Estimated by a model fitted to DFT

Ru(0001) on Ga2O3(010) (β-gallia structure) by ML-estimated r2SCAN+rVV10 (remark: this method failed a lab check: a work of adhesion's change between two substrates) → work of separation 2.34 J/m²
I-43d Cu15Si4(100) on I4/m Ta4N5(001) by ML-estimated r2SCAN+rVV10 → work of separation 2.01 J/m²